Surrogate-model predictions

Formula & Space group & System & Method & Remark & Result \\
\hline
zinc-blende GaAs & - & substitutional As on the Ga site immediately neighbouring a single Al atom replacing Ga & surrogate HSE06 & shallow levels aren't counted & +2/+1 charge-state transition energy above the VBM 0.46 eV \\
wurtzite AlN & P63mc & zirconium in place of one aluminum atom paired with a beryllium atom at an interstitial site & ML-estimated HSE06 & shallow levels aren't counted & E_C − ε(0/-1) 0.46 eV \\
α-Al2O3 & R-3c & Ca_Al substitutional defect next to the F_O substitutional defect & ML-estimated HSE06 & - & binding energy (Fermi level at the valence band's top) 0.02 eV \\
4H-SiC & P63mc & Al on C's site next to Mg on Si's site & ML-HSE06 & shallow levels aren't counted & ε(0/-1) measured down from the conduction band edge 1.69 eV \\
diamond cubic Si & - & complex of a C atom at an interstitial site and an extra, interstitial Cl atom & estimated HSE06 & - & charge-conserving binding energy for C_i(-1) + Cl_i(+1) → C_i–Cl_i(0) 2.15 eV \\
BN & P63/mmc & La_i carrying total charge +3, hexagonal & surrogate r2SCAN & - & activation energy for migration 1.07 eV \\
hafnon, HfSiO4 & - & Nb replacing a Si atom paired with Y in place of one Hf atom & ML-HSE06 & shallow levels aren't counted & E(+1/0) − E_VBM 0.05 eV \\
crystalline InGaZnO4, with Ga and Zn ordered in rows & - & vacancy left by a missing O atom adjacent to Be occupying one Zn site & ML-HSE06 & - & Fermi-level-dependent binding energy at the conduction band's bottom -0.05 eV \\
bulk 2H-WSe2 & - & nearest-neighbour pair of the Mo_W substitutional defect and the Re-on-W substitution & surrogate HSE06 & shallow levels aren't counted & E(0/-1) − E_VBM 1.44 eV \\
HfZrO4 & Pc & mobile interstitial Y in charge state +1, ordered ferroelectric & ML-estimated r2SCAN & - & migration energy 1.93 eV \\
wurtzite GaN & - & substitutional Zr on the Ga site with a single Li atom replacing Ga as its nearest neighbour & ML-estimated HSE06 & - & binding energy at E_F = mid-gap 1.19 eV \\
monoclinic HfO2 & - & interstitially diffusing Fe [+4] & ML-estimated r2SCAN & - & migration barrier 2.97 eV \\